Learned estimates of DFT results for real and hypothetical materials:

| Crystal | Space group | Case | Method | Remark | Transition level above valence band (0/-1) [eV] |
|---|---|---|---|---|---|
| Cs$_{2}$KAlP$_{2}$ | Ibam, no. 72 | V$_{\mathrm{K}}$ center | ML-r2SCAN+rVV10 with HSE06 band edges | further charges may be stable | 0.3 |
| HgIn$_{4}$As$_{4}$Se | R3m, no. 160 | Li$_{\mathrm{Hg}}$ center | ML-r2SCAN+rVV10 with HSE06 band edges | further charges may be stable | 0.0 |
| Sr3AlP3 | Cmce | P on Al's site | ML-hybrid DFT (HSE06) | further charges may be stable | 1.7 |
| AgInSnTe$_{4}$ | I$\bar{4}$, no. 82 | Mn$_{\mathrm{In}}$ center | ML-DD-RSH-CAM | further charges may be stable | 0.1 |
| Li$_{2}$CdSnZn$_{2}$S$_{2}$ | C2, no. 5 | Y$_{\mathrm{Cd}}$ center | ML-hybrid DFT (HSE06) | further charges may be stable | 1.1 |
| BaCa$_{2}$ZnS$_{4}$ | Cmcm, no. 63 | Ba$_{\mathrm{Ca}}$ center | ML-r2SCAN+rVV10 with HSE06 band edges | further charges may be stable | 3.4 |
| CH$_{5}$O$_{3}$P | P2$_{1}$/c, no. 14 | Zr$_{\mathrm{H}}$ center | ML-r2SCAN with HSE06 band edges | further charges may be stable | 6.2 |
| ordered Mg$_{3}$As$_{0.5}$P$_{1.5}$ | Ia$\bar{3}$, no. 206 | Co$_{\mathrm{Mg}}$ center | ML-r2SCAN with HSE06 band edges | further charges may be stable | 1.7 |
| BaIn$_{2}$B$_{2}$O$_{7}$ | R32, no. 155 | Mg$_{\mathrm{In}}$ center | ML-DD-RSH-CAM | further charges may be stable | 2.6 |
| SrCa(CO3)2 | Pmc21 | O vacancy | ML-DD-RSH-CAM | further charges may be stable | 8.0 |
| NbPO$_{4}$ | C2/c, no. 15 | V$_{\mathrm{Nb}}$ center | ML-r2SCAN with HSE06 band edges | further charges may be stable | 0.8 |
| GaAlSe3 | Cc | Mg on Al's site | ML-hybrid DFT (HSE06) | further charges may be stable | 0.4 |
| sillenite bismuth silicon oxide | - | Ni$_{\mathrm{Bi}}$ center | ML-hybrid DFT (HSE06) | further charges may be stable | 0.6 |
| Ag$_{2}$HgSiTe$_{3}$S | Cm, no. 8 | V$_{\mathrm{Si}}$ center | ML-r2SCAN with HSE06 band edges | further charges may be stable | 0.6 |
| Sr3(BO3)P | P63/mmc | C on P's site | ML-hybrid DFT (HSE06) | further charges may be stable | 1.8 |
| BaGa$_{2}$Si$_{2}$O$_{8}$ | C2/c, no. 15 | Zn$_{\mathrm{Ga}}$ center | ML-r2SCAN with HSE06 band edges | further charges may be stable | 2.1 |